Formula & Space group & Method & Bulk modulus [GPa] \\
\hline
In7Y8WO28 & C2 & ML-r2SCAN & 162 \\